Machine-learning estimates, not calculations

compound  symmetry  system  method  remark  result
monoclinic HfO2  P21/c  one Sn atom in place of a host Hf atom as a nearest neighbour of Mn substituting for Hf  ML-HSE06  shallow levels aren't counted  ε(-1/-2) − E_V 2.82 eV
4H-SiC  P63mc  Si on C's site next to vanadium (V, which isn't a vacancy) on C's site  ML-estimated DFT-HSE06  shallow levels aren't counted  (3+/2+) charge transition level above the VBM 0.15 eV
β-Ga2O3  -  one As atom in place of a host O atom with substitutional Fe on the Ga site as its nearest neighbour  surrogate HSE06  shallow levels aren't counted  position of the +1/0 level above the VBM 2.3 eV
bromellite (BeO)  -  Cl on the O sublattice and Cl substituting for O side by side  ML-predicted HSE06  shallow levels aren't counted  transition level above valence band (+2/0) 7.36 eV
hexagonal La2O3  P-3m1  Be occupying one La site as a nearest neighbour of interstitial Li  estimated HSE06  shallow levels aren't counted  position of the -1/-2 level above the VBM 4.88 eV
silicon  -  Cu interstitial directly beside the F interstitial  ML-HSE06  shallow levels aren't counted  thermodynamic +2/0 level above the valence band 0.27 eV
α-quartz SiO2  P3221  Be atom occupying a Si site next to Li on the Si site  estimated HSE06  shallow levels aren't counted  transition level for -1/-2 relative to the VBM 3.53 eV
monoclinic ZrO2  -  nearest-neighbour configuration of the Y-on-Zr substitution and substitutional Ba on the Zr site  ML-HSE06  shallow levels aren't counted  transition level above valence band (0/-1) 0.82 eV